Estimated by a model fitted to DFT

When an O self-interstitial neighboring a Sn dopant on a Zr site in baddeleyite (zirconium oxide) is calculated with estimated HSE (remark: shallow levels aren't counted), the (+/0) thermodynamic transition level above the valence band edge is 1.06 eV. When C at an interstitial site neighboring a Ca dopant on a Hf site in monoclinic hafnium dioxide is calculated with surrogate HSE (remark: shallow levels aren't counted), the (2+/-) thermodynamic transition level above the valence band edge is 3.37 eV. When Ga on Si's site next to S on Si's site in 4H-SiC (space group P63mc) is calculated with estimated HSE (remark: shallow levels aren't counted), the (0/-) thermodynamic transition level above the valence band edge is 2.75 eV. When a substitutional Zn atom neighboring a substitutional Al atom in cubic diamond (carbon) is calculated with ML-predicted HSE (remark: shallow levels aren't counted), the (-/2-) thermodynamic transition level above the valence band edge is 4.88 eV.